Output of a DFT surrogate for real and hypothetical materials (not simulated directly).

| Compound | Symmetry | Case | Method | Remark | Result |
|---|---|---|---|---|---|
| amorphous Al73N14Ca13 oxide | - | - | ML-r²SCAN+rVV10 | a learned potential made the glass | mass density (ρ) 3.21 g/cm3 |
| K2Se3 | Pnma | (210) surface | ML-r²SCAN+rVV10 | - | surface energy σ 0.30 J m-2 |
| HfN/CdSe (0001) interface | - | - | ML-r²SCAN with HSE06 band edges | this method failed a lab check | Φ_Bn -0.31 eV |
| amorphous Si-Ba-Zr-Al-O (cation ratio Si:Ba:Zr:Al = 63:15:12:10) | - | - | ML-r²SCAN+rVV10 | a learned potential made the glass | Young's modulus (Y) 65 GPa |